Estimates for ideal, clean interfaces

According to ML-predicted r2SCAN+rVV10, a film of hexagonal C(0001) on SnSe(100) [Pnma] (remark: this method failed a lab check: work of separation) has an ideal work of separation of 0.28 J/m^2. At the ML-predicted r2SCAN+rVV10 level, a film of cubic ErSb(100) on orthorhombic MoGe2(001) shows an ideal work of separation of 1.84 J/m^2. According to ML-predicted r2SCAN+rVV10, a film of rhombohedral Tl2O(0001) on 6H SiC(0001)B has an ideal work of separation of 1.2 J/m^2. At the ML-predicted r2SCAN+rVV10 level, a film of tetragonal FePt(001) on cubic SrO(100) (remark: this method failed a lab check: work of separation) shows an ideal work of separation of 0.75 J/m^2. At the ML-predicted r2SCAN+rVV10 level, I4/mmm ZrAl3(001) on Pm-3m VIr3(111) shows an ideal work of separation of 4.71 J/m^2. According to ML-predicted r2SCAN+rVV10, a film of face-centered cubic Al(100) on orthorhombic LaInO3(110) (remark: this method failed a lab check: work of separation) has an ideal work of separation of 1.7 J/m^2. According to ML-predicted r2SCAN+rVV10, a film of hexagonal MoP(0001) on hexagonal Pd2Ge(11-21) has an ideal work of separation of 3.82 J/m^2. At the ML-predicted r2SCAN+rVV10 level, a film of cubic Ti2C(110) on tetragonal LaOCl(001) (remark: this method failed a lab check: work of separation) shows an ideal work of separation of 0.85 J/m^2. According to ML-predicted r2SCAN+rVV10, a film of cubic V3Sn(111) on orthorhombic PtSi(100) has an ideal work of separation of 4.46 J/m^2. According to ML-predicted r2SCAN+rVV10, N-terminated Ta2N(−12−11) with a Zr(0001) overlayer (remark: this method has passed no lab check, and failed one on pairs that react) has an ideal work of separation of 4.74 J/m^2. According to ML-predicted r2SCAN+rVV10, a film of hexagonal SrPd5(11-21) on Cu3Au-type VIr3(111) has an ideal work of separation of 3.66 J/m^2. At the ML-predicted r2SCAN+rVV10 level, a film of monoclinic CuAl(001) on face-centered cubic Al(110) shows an ideal work of separation of 2.54 J/m^2. According to ML-predicted r2SCAN+rVV10, a film of cubic TaN(100) on orthorhombic CaTiO3(001) (remark: this method failed a lab check: work of separation) has an ideal work of separation of 1.82 J/m^2. According to ML-predicted r2SCAN+rVV10, a film of rhombohedral Bi(0001) on cubic GaAs(111)A (remark: this method failed a lab check: work of separation) has an ideal work of separation of 0.67 J/m^2. At the ML-predicted r2SCAN+rVV10 level, a film of body-centered cubic Ra(110) on orthorhombic HfSi2(021) shows an ideal work of separation of 1.69 J/m^2. At the ML-predicted r2SCAN+rVV10 level, O-terminated PtCoO2(01−11) with a Fe(110) overlayer (remark: this method has passed no lab check, and failed one on pairs that react) shows an ideal work of separation of 3.21 J/m^2. According to ML-predicted r2SCAN+rVV10, Fd-3m Ti2C(111) on P-3m1 TiS2(0001) (remark: this method failed a lab check: work of separation) has an ideal work of separation of 3.94 J/m^2. At the ML-predicted r2SCAN+rVV10 level, I4/mmm Sr2TiO4(001) on P4/nmm BaHBr(001) shows an ideal work of separation of 0.27 J/m^2. According to ML-predicted r2SCAN+rVV10, P63/mcm Zr5Si3(10-10) on P4mm BaTiO3(110) (remark: this method failed a lab check: work of separation) has an ideal work of separation of 2.47 J/m^2. At the ML-predicted r2SCAN+rVV10 level, a film of face-centered cubic Pd(111) on hexagonal BeO(0001)B (remark: this method failed a lab check: work of separation) shows an ideal work of separation of 1.39 J/m^2. According to ML-predicted r2SCAN+rVV10, a film of tetragonal FeNi(001) on MgCu2-type YNi2(111) has an ideal work of separation of 3.11 J/m^2. At the ML-predicted r2SCAN+rVV10 level, a film of tetragonal Mo5Si3(101) on β-TeO3(01-12) (remark: this method failed a lab check: work of separation) shows an ideal work of separation of 5.25 J/m^2. At the ML-predicted r2SCAN+rVV10 level, a film of orthorhombic Ru5Si3(010) on orthorhombic Pd7Se4(100) shows an ideal work of separation of 2.9 J/m^2. At the ML-predicted r2SCAN+rVV10 level, Pm-3m PdCu3(110) on Pm-3m MgPd(110) shows an ideal work of separation of 2.97 J/m^2.